Machine-learning estimates, not calculations

Within ML-predicted r2SCAN+rVV10, HfTe₂ (0001) with a V₃Si (110) overlayer is found to have an ideal work of separation of 1.76 J/m^2. Within ML-predicted r2SCAN+rVV10, Ni₃Ge (110) with a monoclinic MoO₂ (010) overlayer is found to have an ideal work of separation of 2.17 J/m^2. Within ML-predicted r2SCAN+rVV10, R-3m KPrS2(10-14) on Ima2 Ba2In2O5(100) is found to have an ideal work of separation of 1.08 J/m^2. Mg (0001) with a Nb (100) overlayer was studied in ML-predicted r2SCAN+rVV10, where its ideal work of separation equals 2.3 J/m^2. Within ML-predicted r2SCAN+rVV10, Ta₂GaC (0001) with an YbHg (111) overlayer is found to have an ideal work of separation of 2.59 J/m^2. Fd-3m LuRh2(100) on 4H SiC(10-10) was studied in ML-predicted r2SCAN+rVV10 (remark: this method failed a lab check: work of separation), where its ideal work of separation equals 3.41 J/m^2. Within ML-predicted r2SCAN+rVV10, Fm-3m PbS(110) on Fd-3m Ge(100) is found to have an ideal work of separation of 1.06 J/m^2. PdCu₃ (100) with a Na (100) overlayer was studied in ML-predicted r2SCAN+rVV10, where its ideal work of separation equals 1.43 J/m^2.